Estimates for ideal, clean interfaces

Crystal, Method, Remark, Result
calcium selenide (100) (Fm-3m)/lanthanum oxyfluoride (001) (P4/nmm) stack, ML-r²SCAN+rVV10, -, interface separation energy 1.3 J/m2
zirconium triselenide (001) (P2_1/m)/copper gallium sulfide (103) (I-42d) stack, ML-r²SCAN+rVV10, -, interface separation energy 0.31 J/m2
tantalum trisulfide (10-2) (P2_1/m)/Nb2Se3(10-1) (P2_1/m) stack, ML-r²SCAN+rVV10, -, interface separation energy 0.36 J/m2
scandium monoselenide (100) (Fm-3m)/YGe(001) (Cmcm) stack, ML-r²SCAN+rVV10, -, interface separation energy 1 J/m2
TbZn(110) (Pm-3m)/sodium bromide (100) (Fm-3m) stack, ML-r²SCAN+rVV10, this method failed a lab check: work of separation, interface separation energy 0.5 J/m2
CaPtO3(010) (Cmcm)/RbSmO2(0001) (R-3m) stack, ML-r²SCAN+rVV10, -, interface separation energy 1.46 J/m2
I4/mmm BaO2(001) on I-42d MgSiAs2(001), ML-r²SCAN+rVV10, -, interface separation energy 0.38 J/m2
Pm-3m SrMg(110) on P6/mmm NbB2(10-11), ML-r²SCAN+rVV10, -, interface separation energy 2.03 J/m2
PtIn2(111) (Fm-3m)/sodium lutetium sulfide (0001) (R-3m) stack, ML-r²SCAN+rVV10, this method failed a lab check: work of separation, interface separation energy 0.56 J/m2
ZrRh3(110) (Pm-3m)/bismuth oxyselenide (112) (I4/mmm) stack, ML-r²SCAN+rVV10, this method failed a lab check: work of separation, interface separation energy 2.69 J/m2
AuSn4(001) (Ccce)/diiron boride (211) (I4/mcm) stack, ML-r²SCAN+rVV10, -, interface separation energy 2.09 J/m2
Ba2Bi2O5(10-1) (P2_1/c)/yttrium disilicate (110) (C2/m) stack, ML-r²SCAN+rVV10, -, interface separation energy 0.86 J/m2
molybdenum(100) (Im-3m)/lanthanum tristannide (110) (Pm-3m) stack, ML-r²SCAN+rVV10, -, interface separation energy 3.21 J/m2
YRh2(110) (Fd-3m)/copper monotelluride (001) (Pmmn) stack, ML-r²SCAN+rVV10, -, interface separation energy 1.64 J/m2
CoPt(001) (P4/mmm)/Zr2Se(100) (Pnnm) stack, ML-r²SCAN+rVV10, -, interface separation energy 3.73 J/m2
iron(110) (Im-3m)/copper dialuminide (211) (I4/mcm) stack, ML-r²SCAN+rVV10, -, interface separation energy 4.1 J/m2
tungsten(110) (Im-3m)/calcium peroxide (001) (I4/mmm) stack, ML-r²SCAN+rVV10, this method failed a lab check: work of separation, interface separation energy 6.93 J/m2
palladium(110) (Fm-3m)/Pd3Sn(100) (Pm-3m) stack, ML-r²SCAN+rVV10, -, interface separation energy 3.16 J/m2
palladium silicide (10-10) (P-62m)/sodium iodide (110) (Fm-3m) stack, ML-r²SCAN+rVV10, this method failed a lab check: work of separation, interface separation energy 0.71 J/m2
nickel(100) (Fm-3m)/tin(110) (I4_1/amd) stack, ML-r²SCAN+rVV10, -, interface separation energy 2.91 J/m2
P42/mnm TaO2(100) on Pnma LaRhO3(110), ML-r²SCAN+rVV10, this method failed a lab check: work of separation, interface separation energy 1.59 J/m2
hafnium dihydride (112) (I4/mmm)/yttrium monosilicide (111) (Cmcm) stack, ML-r²SCAN+rVV10, -, interface separation energy 1.94 J/m2
Ir3Ge7(100) (Im-3m)/thorium tetrachloride (001) (I4_1/amd) stack, ML-r²SCAN+rVV10, this method failed a lab check: work of separation, interface separation energy 0.51 J/m2
SrNbO3(010) (Pnma)/dysprosium(10-10) (P6_3/mmc) stack, ML-r²SCAN+rVV10, -, interface separation energy 2.7 J/m2
aluminum nitride (0001)A (P6_3mc)/strontium yttrium oxide (100) (Pnma) stack, ML-r²SCAN+rVV10, -, interface separation energy 1.29 J/m2
La(111) on KCl(110) (rock salt structure), ML-r²SCAN+rVV10, this method failed a lab check: a work of adhesion's change between two substrates, work of interfacial separation per unit area 0.66 J/m2
neodymium aluminate (10-11) (R-3c)/yttrium orthoaluminate (110) (Pnma) stack, ML-r²SCAN+rVV10, -, interface separation energy 3.24 J/m2
rhodium silicide (100) (P2_13)/hafnium digermanide (010) (Cmcm) stack, ML-r²SCAN+rVV10, -, interface separation energy 2.76 J/m2
Fm-3m SnF3(111) on C2/m BaBiO3(001), ML-r²SCAN+rVV10, -, interface separation energy 1.37 J/m2
titanium trialuminide (101) (I4/mmm)/dizirconium silicide (211) (I4/mcm) stack, ML-r²SCAN+rVV10, -, interface separation energy 3.22 J/m2
P-3m1 Ta2C(01-11) on C2/m NbTe2(10-1), ML-r²SCAN+rVV10, -, interface separation energy 1.55 J/m2
PaAs2(001) (P4/nmm)/potassium bromide (100) (Fm-3m) stack, ML-r²SCAN+rVV10, this method failed a lab check: work of separation, interface separation energy 0.3 J/m2